Rough figures, taken from calculations and perturbed at random.

The approximate r²SCAN E_bind of the vacancy-impurity complex (attractive if > 0) for Mo migration by the vacancy mechanism in Ir (Fm-3m, fcc, on Ir's site, paired with a vacancy of Ir) is -0.2 eV.
Going by approximate r²SCAN, the E_bind of the vacancy-impurity complex (attractive if > 0) for diffusion of aluminum-site platinum via aluminum vacancies in fcc Al (Fm-3m, no. 225) should be 0.13 eV.
The approximate r²SCAN functional places the E_bind of the vacancy-impurity complex (attractive if > 0) for diffusion of silver-site tantalum via silver vacancies in fcc Ag (Fm-3m, no. 225) (remark: The lowest form has the vacancy as far from the guest as the definition allows, so they may repel, and be kept together only by the definition) at about 0.0 eV.
If you need the E_bind of the vacancy-impurity complex (attractive if > 0) for diffusion of silver-site zinc via silver vacancies in fcc Ag (Fm-3m, no. 225), approximate r²SCAN gives 0.1 eV.
For diffusion of nickel-site copper via nickel vacancies in fcc Ni (Fm-3m, no. 225), we find the approximate r²SCAN E_bind of the vacancy-impurity complex (attractive if > 0) to be about 0.03 eV.
Estimated E_bind of the vacancy-impurity complex (attractive if > 0) for diffusion of platinum-site ruthenium via platinum vacancies in fcc Pt (Fm-3m, no. 225) (remark: The final single points moved r2SCAN's barrier by -0.27 eV, so it depends on the k-points, or on which electronic state a run finds) (approximate r²SCAN): about 0.05 eV.
Q: What is the approximate r²SCAN E_bind of the vacancy-impurity complex (attractive if > 0) for diffusion of rhodium-site silicon via rhodium vacancies in fcc Rh (Fm-3m, no. 225)? A: about 0.07 eV.
Our approximate r²SCAN estimate of the E_bind of the vacancy-impurity complex (attractive if > 0) for Co migration by the vacancy mechanism in Ni (Fm-3m, fcc, on Ni's site, paired with a vacancy of Ni) is -0.1 eV.
Method: approximate r²SCAN; property: E_bind of the vacancy-impurity complex (attractive if > 0); structure: diffusion of niobium-site copper via niobium vacancies in bcc Nb (Im-3m, no. 229); value: about 0.3 eV.
If approximate r²SCAN is used for diffusion of platinum-site vanadium via platinum vacancies in fcc Pt (Fm-3m, no. 225) (remark: In r2SCAN the guest polarises the host, so that the supercell has 14 Bohr magnetons at the lowest form, and 4 at the saddle), the resulting E_bind of the vacancy-impurity complex (attractive if > 0) is about 0.05 eV.
The approximate r²SCAN prediction for the E_bind of the vacancy-impurity complex (attractive if > 0) of diffusion of niobium-site copper via niobium vacancies in bcc Nb (Im-3m, no. 229) is about 0.35 eV.
The approximate r²SCAN E_bind of the vacancy-impurity complex (attractive if > 0) for diffusion of copper-site silicon via copper vacancies in fcc Cu (Fm-3m, no. 225) is 0.2 eV.
We consider Cu migration by the vacancy mechanism in Ni (Fm-3m, fcc, on Ni's site, paired with a vacancy of Ni), for which the approximate r²SCAN E_bind of the vacancy-impurity complex (attractive if > 0) is 0.01 eV.
Here the E_bind of the vacancy-impurity complex (attractive if > 0) for diffusion of molybdenum-site rhenium via molybdenum vacancies in bcc Mo (Im-3m, no. 229) is given by approximate r²SCAN as 0.23 eV.
